Estimated by a model fitted to DFT

Task: estimate the estimated HSE result for W on Hf's site next to interstitial K in monoclinic HfO2 [P21/c].
Answer: E_bind (neutral pair from neutral constituents, isolated defects minus complex) 1.23 eV

Task: estimate the estimated HSE result for a Ga-on-O substitution complexed with a vanadium interstitial in theta-alumina.
Answer: E_bind ((Ga_O-vanadiumᵢ)⁺⁴ formed from Ga_O⁺² + vanadiumᵢ⁺², isolated defects minus complex) -0.64 eV

Q: What does ML-predicted HSE give for I on N's site next to a vacancy of N in wurtzite GaN [P63mc]?
A: The E_bind (neutral pair from neutral constituents, isolated defects minus complex) is 1.67 eV.

Task: estimate the surrogate HSE result for an Al_Si-N_Si pair in 4H-silicon carbide.
Answer: E_bind (Fermi energy at the conduction band edge, isolated defects minus complex) -0.11 eV